Estimates for ideal, clean interfaces

## R-3 NiTiO3(0001) on Fm-3m BaF2(111)
ML-r²SCAN+rVV10 results
interfacial work of separation: 0.92 J/m^2

## CuAlTe₂(110) [I4̄2d] on ZnIn₂Te₄(100) [I4̄]
ML-r²SCAN+rVV10 results
interfacial work of separation: 0.24 J/m^2